Surrogate-model predictions

wurtzite ZnO (space group P63mc), 1NN complex of Sc on the Zn sublattice with an interstitial Ni atom by surrogate HSE06 (remark: shallow levels aren't counted) => distance of the +2/+1 level below the conduction band 0.88 eV